compound & space group & method & estimated band gap [eV] \\
\hline
tetragonal ZnFr$_{2}$F$_{4}$ & No. 139 & ML-HSE06 & 6.31 \\
AgScGeSe3 & R3m & ML-G0W0 with spin-orbit coupling & 1.55 \\
Rb8Au2O3 & C2/m & ML-HSE06 & 1.52 \\
Cs2Sr5NiP6 & C2221 & ML-HSE06 & 1.04 \\